A fitted model's guesses for possibly hypothetical materials (not first-principles results):

When As2S3 in P31 (at a temperature of 300 K) is calculated with ML-r2SCAN+rVV10, the anharmonic phonon line width in % of frequency (heat-capacity-weighted average) is 1.73.

We ran ML-r2SCAN+rVV10 on the barium lanthanum indium telluride Ba2LaInTe5 in Cmc21 (at a temperature of 300 K) and found that its anharmonic phonon line width in % of frequency (heat-capacity-weighted average) is 1.87.

We ran ML-DFT-r2SCAN on the zirconium iridium germanide ZrIrGe in F-43m (at a temperature of 300 K) and found that its anharmonic phonon line width in % of frequency (heat-capacity-weighted average) is 1.37.

When Li3ZrMn4S12O4 in C2 (at a temperature of 300 K) is calculated with ML-r2SCAN+U, the anharmonic phonon line width in % of frequency (heat-capacity-weighted average) is 3.64.

When NaLaS2 in R-3m (at 300 K) is calculated with ML-r2SCAN+rVV10, the anharmonic phonon line width in % of frequency (heat-capacity-weighted average) is 2.91.

We ran ML-DFT-r2SCAN on Lu2NbBiW2O13 in Amm2 (at a temperature of 300 K) and found that its anharmonic phonon line width in % of frequency (heat-capacity-weighted average) is 3.58.

We ran ML-r2SCAN+U on Ce2MnCdNi8O13 in P1 (at a temperature of 300 K) and found that its anharmonic phonon line width in % of frequency (heat-capacity-weighted average) is 2.99.

When the hafnium nickel germanide HfNiGe in F-43m (at a temperature of 300 K) is calculated with ML-DFT-r2SCAN, the anharmonic phonon line width in % of frequency (heat-capacity-weighted average) is 0.51.

We ran ML-DFT-r2SCAN on BaCa2(AsO4)2 in R-3 (at 300 K) and found that its anharmonic phonon line width in % of frequency (heat-capacity-weighted average) is 3.84.

When ZnIn4Ge2OsSe8 in P1 (at a temperature of 300 K) is calculated with ML-r2SCAN+rVV10, the anharmonic phonon line width in % of frequency (heat-capacity-weighted average) is 1.75.

When La21TbB8N14O24 in P21/c (at a temperature of 300 K) is calculated with ML-DFT-r2SCAN, the anharmonic phonon line width in % of frequency (heat-capacity-weighted average) is 3.35.

We ran ML-r2SCAN+rVV10 on the zinc tin sulfide ZnSnS2 in P3m1 (at a temperature of 300 K) and found that its anharmonic phonon line width in % of frequency (heat-capacity-weighted average) is 4.19.

When the sodium tin chloride Na2SnCl6 in Fm-3m (at a temperature of 300 K) is calculated with ML-r2SCAN+rVV10, the anharmonic phonon line width in % of frequency (heat-capacity-weighted average) is 7.90.

We ran ML-DFT-r2SCAN on NaAlS2O8 in C2/c (at a temperature of 300 K) and found that its anharmonic phonon line width in % of frequency (heat-capacity-weighted average) is 4.10.

We ran ML-DFT-r2SCAN on Y2HfSiO7 in C2/c (at a temperature of 300 K) and found that its anharmonic phonon line width in % of frequency (heat-capacity-weighted average) is 2.91.

When the manganese scandium aluminum sulfide MnScAlS4 in Imma (at a temperature of 300 K) is calculated with ML-DFT-r2SCAN, the anharmonic phonon line width in % of frequency (heat-capacity-weighted average) is 2.11.

When Na2PrBi6Sb2BrO16 in P4/mmm (at 300 K) is calculated with ML-DFT-r2SCAN, the anharmonic phonon line width in % of frequency (heat-capacity-weighted average) is 4.62.

We ran ML-r2SCAN+rVV10 on the thallium hafnium selenide Tl2HfSe3 in P21/m (at a temperature of 300 K) and found that its anharmonic phonon line width in % of frequency (heat-capacity-weighted average) is 4.61.

When CaVO3F in C2/m (at a temperature of 300 K) is calculated with ML-DFT-r2SCAN, the anharmonic phonon line width in % of frequency (heat-capacity-weighted average) is 3.97.

We ran ML-DFT-r2SCAN on Ag5Co2S4Cl in I4mm (at a temperature of 300 K) and found that its anharmonic phonon line width in % of frequency (heat-capacity-weighted average) is 7.61.

We ran ML-r2SCAN+rVV10 on Sr2O3 in R-3 (at 300 K) and found that its anharmonic phonon line width in % of frequency (heat-capacity-weighted average) is 2.94.

When BiTaO4 in C2/c (at 300 K) is calculated with ML-DFT-r2SCAN, the anharmonic phonon line width in % of frequency (heat-capacity-weighted average) is 4.88.

When AsOCl3 in P-1 (at a temperature of 300 K) is calculated with ML-r2SCAN+rVV10, the anharmonic phonon line width in % of frequency (heat-capacity-weighted average) is 5.31.

When Cs3Cr3Sn3Se2S14 in Ama2 (at a temperature of 300 K) is calculated with ML-DFT-r2SCAN, the anharmonic phonon line width in % of frequency (heat-capacity-weighted average) is 2.82.

We ran ML-r2SCAN+U on Ba6BiGa(BO3)6 in R-3 (at a temperature of 300 K) and found that its anharmonic phonon line width in % of frequency (heat-capacity-weighted average) is 3.25.

When Cr3GeTe2As3S9 in R-3m (at a temperature of 300 K) is calculated with ML-r2SCAN+rVV10, the anharmonic phonon line width in % of frequency (heat-capacity-weighted average) is 1.08.

We ran ML-r2SCAN+U on Ba2CrPO6 in P63/mmc (at 300 K) and found that its anharmonic phonon line width in % of frequency (heat-capacity-weighted average) is 1.86.

We ran ML-DFT-r2SCAN on Ho2GeO5 in P21/c (at a temperature of 300 K) and found that its anharmonic phonon line width in % of frequency (heat-capacity-weighted average) is 2.44.

We ran ML-DFT-r2SCAN on the barium hafnium telluride BaHfTe3 in Pnma (at a temperature of 300 K) and found that its anharmonic phonon line width in % of frequency (heat-capacity-weighted average) is 2.68.

When the barium tungsten oxide Ba3W2O9 in R-3c (at a temperature of 300 K) is calculated with ML-DFT-r2SCAN, the anharmonic phonon line width in % of frequency (heat-capacity-weighted average) is 3.92.

When the radium zinc oxide RaZn3O4 in P3121 (at a temperature of 300 K) is calculated with ML-DFT-r2SCAN, the anharmonic phonon line width in % of frequency (heat-capacity-weighted average) is 2.68.

We ran ML-DFT-r2SCAN on MgB2C6 in Fmm2 (at a temperature of 300 K) and found that its anharmonic phonon line width in % of frequency (heat-capacity-weighted average) is 0.63.